Predictions of a model fitted to DFT for known or invented materials.

| Formula | Symmetry | Theory | Result |
|---|---|---|---|
| (201)-oriented monoclinic Ga2Hg2Te5 surface | C2 | an ML model of the study of adsorption in HSE06 (starting from r2SCAN+rVV10's structures) | ΔE_S* (HSE06) 0.43 eV |
| (100)-oriented cubic tantalum carbide surface | Fm-3m | ML-RPBE | OH adsorption energy using the revised PBE functional of Hammer, Hansen and Nørskov -0.72 eV |
| (131)-oriented monoclinic Bi2O11SnV6 surface | C2/m | an ML model of the study of adsorption in HSE06+D4 (starting from r2SCAN+rVV10's structures) | O* adsorption energy ΔE_ads (hybrid DFT, HSE06+D4) -0.40 eV |
| (101)-oriented tetragonal CoCu2Ga2 surface | I4/mmm | ML-RPBE | H adsorption energy (RPBE) -0.19 eV |
| (100)-oriented monoclinic Li9N30Ti20 surface | C2/m | ML-RPBE | OH adsorption energy using the revised PBE functional of Hammer, Hansen and Nørskov 0.08 eV |
| (121)-oriented tetragonal La2O5Pd2 surface | P42/m | an ML model of the study of adsorption in HSE06+D4 (starting from r2SCAN's structures) | H* adsorption energy ΔE_ads (hybrid DFT, HSE06+D4) -1.31 eV |
| (0001)-oriented rhombohedral CdCl3KTe2W surface | R3 | ML-RPBE | CH3 adsorption energy using the revised PBE functional of Hammer, Hansen and Nørskov 1.34 eV |
| (11-1)-oriented monoclinic Ca8Pt2Si surface | Cm | ML-RPBE | O adsorption energy (RPBE) -2.47 eV |